Q: What does ML-r2SCANh give for SrZn15OS15 (Pmn21)?
A: The net magnetic moment μ is 0.00 μB/atom.